Estimated by a model fitted to DFT

Within ML-predicted r²SCAN+rVV10, P63/mcm Ta5N6(0001) on P63/mmc Ti(0001) is found to have a work of interfacial separation of 5.23 J/m^2.